Ba2(SO4)F2 (C2/c) / ML-r²SCAN (remark: without LO-TO splitting) / maximum zone-center phonon frequency (no LO-TO splitting): 1124 cm⁻¹
Co2Mn3O8 (#12) / ML-r2SCAN+U (remark: without LO-TO splitting) / maximum zone-center phonon frequency (no LO-TO splitting): 690 cm⁻¹
Mn3PbW2Se2O16 (#148) / ML-r2SCAN+U (remark: without LO-TO splitting) / maximum zone-center phonon frequency (no LO-TO splitting): 949 cm⁻¹
YIn4N5 (#62) / ML-r²SCAN (remark: without LO-TO splitting) / maximum zone-center phonon frequency (no LO-TO splitting): 650 cm⁻¹
ThOS (#129) / ML-r²SCAN (remark: without LO-TO splitting) / maximum zone-center phonon frequency (no LO-TO splitting): 482 cm⁻¹
CaTi3O7 (#146) / ML-r2SCANh (remark: without LO-TO splitting) / maximum zone-center phonon frequency (no LO-TO splitting): 840 cm⁻¹
Na2CuGeS4 (#13) / ML-r²SCAN (remark: without LO-TO splitting) / maximum zone-center phonon frequency (no LO-TO splitting): 404 cm⁻¹
K2Rb6Al8Sb9N3 (P1) / ML-r2SCAN+rVV10 (remark: without LO-TO splitting) / maximum zone-center phonon frequency (no LO-TO splitting): 869 cm⁻¹
NaEu2Tl3Zn2Cl12 (R3m) / ML-r2SCAN+rVV10 (remark: without LO-TO splitting) / maximum zone-center phonon frequency (no LO-TO splitting): 304 cm⁻¹
Nb2Cu5Ag5P3O20 (#194) / ML-r2SCAN+rVV10 (remark: without LO-TO splitting) / maximum zone-center phonon frequency (no LO-TO splitting): 1072 cm⁻¹
RbLiMgGeS4 (#2) / ML-r²SCAN (remark: without LO-TO splitting) / maximum zone-center phonon frequency (no LO-TO splitting): 445 cm⁻¹
K3Ca2Zr3Mn3O14 (#4) / ML-r2SCANh (remark: without LO-TO splitting) / maximum zone-center phonon frequency (no LO-TO splitting): 776 cm⁻¹